Pt (space group Fm-3m), dilute Pd solute by ML-r2SCAN => enthalpy of dissolution of the solute from its elemental form -0.21 eV
Cs2HfW3O12 (space group R3m) by ML-HSE06 => E_form -2.44 eV per atom
Am2H2BrCl3 (space group P-42m) by ML-r²SCAN+rVV10 => E_form -1.80 eV per atom
cubic pyrochlore Ca2Ta2O7(110) with a sodalite-type Ca4Al6O13(100) overlayer by ML-r²SCAN+rVV10 with HSE06 band edges => valence band offset ΔE_v (positive if lower in Ca2Ta2O7) -1.35 eV
Au3In on Ge(001) by ML-r2SCAN => interface energy E_int 0.46 J/m2
Ge8O7S(10-14) surface (space group R-3c) by ML-r2SCAN => oxygen adsorption energy calculated with the r²SCAN functional 0.99 eV
monolayer GaS on NbC(100) by ML-r²SCAN+rVV10 with HSE06 band edges (remark: this method failed a lab check) => barrier height Φ_Bn 0.29 eV
NbO/CdS(10-10) by ML-r2SCAN => interface energy E_int -0.94 J/m2
Au3Ru2N(TeO4)6 (space group C2) by ML-r²SCAN+U => E_form -0.81 eV per atom
K7NaSr8Pu8O32 (space group P-1) by ML-r2SCAN => effective hole mass 13.4 m_0
SiGeO4(20-21) surface (space group P6_3mc) by an ML model of the study of adsorption in HSE06+D4 (starting from r²SCAN's structures) => ΔE_ads(NH3) at the HSE06-D4 level -1.97 eV
YTa2Si2 (space group I4/mmm) by ML-PBEsol => intrinsic resistivity at 300 K 17.5 micro-ohm cm
La2PtAuAl6 (space group P2_1/m) by ML-r2SCAN => B_0 92 GPa
barium orthoborate (space group I-43m) by ML-r2SCAN => ion-clamped dielectric constant 3.01
FeGaAl2O6 (space group R3) by ML-r²SCAN+U => conduction-band effective mass 19.7 m_0
amorphous Ba82Si18 oxide by ML-r²SCAN+rVV10 (remark: a learned potential made the glass) => formation energy per atom -3.03 eV per atom